formula & space group & theory & estimated energy gap [eV] \\
\hline
monoclinic Na5GeAs3 & P21/c, No. 14 & ML-G0W0 with spin-orbit coupling & 1.59 \\
monoclinic BaHS3 & P21/c, No. 14 & ML-DFT-HSE06 & 3.29 \\
rhombohedral Cs2Sr2S3 & R-3m, No. 166 & ML-DFT-HSE06 & 3.19 \\
PdSnSe & P213 & ML-DFT-HSE06 & 0.10 \\
cubic Cu2Te4Se7O7 & Fm-3m, No. 225 & ML-HSE06+D3 & 1.01 \\
monoclinic Lu2CoPuO6 & C2/m, No. 12 & ML-DFT-HSE06 & 2.31 \\
triclinic C14H30GaN8O2W2 & P-1, No. 2 & ML-DFT-HSE06 & 2.57 \\
BiZn2IrO8 & Cmmm & ML-DFT-HSE06 & 0.88 \\